Estimated by a model fitted to DFT

formula & method & remark & result \\
\hline
monoclinic CoGe(100)/rhombohedral SrSn2As2(0001) stack & ML-estimated r²SCAN+rVV10 & - & work of separation (WoS) 1.32 J/m^2 \\
Immm RbO(013) on Pnma YScO3(110) & ML-estimated r²SCAN+rVV10 & - & work of separation (WoS) 0.97 J/m^2 \\
cubic Ca(110)/cubic TiC(100) stack & ML-estimated r²SCAN+rVV10 & - & work of separation (WoS) 1.42 J/m^2 \\
C15 YPt2(110)/orthorhombic NiGe(001) stack & ML-estimated r²SCAN+rVV10 & - & work of separation (WoS) 2.91 J/m^2 \\
trigonal Ti2O(01-11)/orthorhombic Zr3AlN(001) stack & ML-estimated r²SCAN+rVV10 & - & work of separation (WoS) 2.82 J/m^2 \\
P21/c Pt5Se4(001) on I4/mmm TaNi2(001) & ML-estimated r²SCAN+rVV10 & - & work of separation (WoS) 2.58 J/m^2 \\
fcc Cu(110)/orthorhombic Ag3Sn(100) stack & ML-estimated r²SCAN+rVV10 & - & work of separation (WoS) 2.47 J/m^2 \\
monoclinic Co2Al9(001)/monoclinic CuAl(001) stack & ML-estimated r²SCAN+rVV10 & - & work of separation (WoS) 3.12 J/m^2 \\
orthorhombic Pd2B(010)/zircon-type YVO4(100) stack & ML-estimated r²SCAN+rVV10 & this method failed a lab check: work of separation & work of separation (WoS) 0.73 J/m^2 \\
rhombohedral Ba3Nb2O8(01-15)/trigonal Te(10-10) stack & ML-estimated r²SCAN+rVV10 & - & work of separation (WoS) 0.33 J/m^2 \\
γ′-Cu3Al(100)/rhombohedral Bi2Te3(0001) stack & ML-estimated r²SCAN+rVV10 & this method failed a lab check: work of separation & work of separation (WoS) 0.77 J/m^2 \\
tetragonal ZrAl3(101)/tetragonal CuAl2(211) stack & ML-estimated r²SCAN+rVV10 & - & work of separation (WoS) 2.62 J/m^2 \\
tetragonal Ti4O5(101)/tetragonal Ta2Ni(211) stack & ML-estimated r²SCAN+rVV10 & - & work of separation (WoS) 4.23 J/m^2 \\
cubic ScB12(111)/C15 ZrW2(111) stack & ML-estimated r²SCAN+rVV10 & - & work of separation (WoS) 7.47 J/m^2 \\
La(111) on TaN-ended Ta2N(10−11) (ε-Fe2N structure) & ML-estimated r²SCAN+rVV10 & this method has passed no lab check, and failed one on pairs that react & interfacial cleavage energy 2.69 J/m^2 \\
V(110) on top of TaSi2(11−21) & ML-estimated r²SCAN+rVV10 & this method has passed no lab check, and failed one on pairs that react & interfacial cleavage energy 4.7 J/m^2 \\